| crystal | space group | functional | DD-r2SCANH minimum direct gap minus fundamental gap [eV] |
|---|---|---|---|
| orthorhombic ScSbS3 | Pnma | ML-DD-r2SCANH with spin-orbit coupling | 0.064 |